According to ML-r2SCAN+rVV10, ZnK2Te2 (P4_2/mcm) has an arithmetic mean of the phonon frequencies of 104 cm^-1.
At the ML-r2SCAN+rVV10 level, Sc2BeB3AsS7 (P3m1) shows an arithmetic mean of the phonon frequencies of 346 cm^-1.
At the ML-DFT-r2SCAN level, Sr2PtTiO6 (Fm-3m) shows an arithmetic mean of the phonon frequencies of 328 cm^-1.
At the ML-DFT-r2SCAN level, ZnGe2O6 (P4_2/mnm) shows an arithmetic mean of the phonon frequencies of 404 cm^-1.
According to ML-r2SCAN+rVV10, C10H12Co2N2O10 (P2_1/c) has an arithmetic mean of the phonon frequencies of 1016 cm^-1.
According to ML-DFT-r2SCAN, LiTiO(VO4) (Pnma) has an arithmetic mean of the phonon frequencies of 401 cm^-1.
At the ML-DFT-r2SCAN level, RuPb7O16 (P-1) shows an arithmetic mean of the phonon frequencies of 301 cm^-1.
At the ML-DFT-r2SCAN level, CuBa (Cmcm) shows an arithmetic mean of the phonon frequencies of 81 cm^-1.
According to ML-r2SCAN+rVV10, ZnAl8ErRbAs4Se9 (P2) has an arithmetic mean of the phonon frequencies of 197 cm^-1.
According to ML-r2SCAN+rVV10, YNaTe2 (I-42d) has an arithmetic mean of the phonon frequencies of 111 cm^-1.
According to ML-DFT-r2SCAN, CsCl-type KF has an arithmetic mean of the phonon frequencies of 163 cm^-1.
At the ML-r2SCAN+rVV10 level, C8H4RuO4 (P2/c) shows an arithmetic mean of the phonon frequencies of 924 cm^-1.
According to ML-r2SCAN+U, Sr3CoPdSe6 (C2/c) has an arithmetic mean of the phonon frequencies of 127 cm^-1.
According to ML-r2SCAN+rVV10, NaK2SbSe4 (I-42m) has an arithmetic mean of the phonon frequencies of 124 cm^-1.
At the ML-DFT-r2SCAN level, CsCl-type AuEr shows an arithmetic mean of the phonon frequencies of 79 cm^-1.
According to ML-DFT-r2SCAN, CdCaAs2I6F6 (C222) has an arithmetic mean of the phonon frequencies of 169 cm^-1.
According to ML-DFT-r2SCAN, TaLaBa2O6 (R-3) has an arithmetic mean of the phonon frequencies of 259 cm^-1.
According to ML-DFT-r2SCAN, WZn2N3 (Cmc2_1) has an arithmetic mean of the phonon frequencies of 349 cm^-1.
According to ML-r2SCAN+U, Zn2Mn3MgO9 (R-3) has an arithmetic mean of the phonon frequencies of 402 cm^-1.
According to ML-DFT-r2SCAN, Sr2CN2Cl2 (C2/m) has an arithmetic mean of the phonon frequencies of 361 cm^-1.
At the ML-DFT-r2SCAN level, CdGeAsP (Cmce) shows an arithmetic mean of the phonon frequencies of 184 cm^-1.
At the ML-r2SCAN+rVV10 level, La6SiP4 (Fmm2) shows an arithmetic mean of the phonon frequencies of 153 cm^-1.
According to ML-r2SCAN+U, Cr5Nb10Eu9La6O45 (Amm2) has an arithmetic mean of the phonon frequencies of 317 cm^-1.
At the ML-DFT-r2SCAN level, Cu2AgF5 (Cmcm) shows an arithmetic mean of the phonon frequencies of 229 cm^-1.